A fitted model's guesses for real and hypothetical materials.

formula; symmetry; method; result
Mn₂NiTe₈Au₂Se₂; No. 2; ML-r2SCAN+rVV10; density 7.4 g/cm3
guanidinium tribromocadmate; No. 15; ML-r2SCAN+rVV10 shifted to the HSE06 gap; Abbe number (νd) 31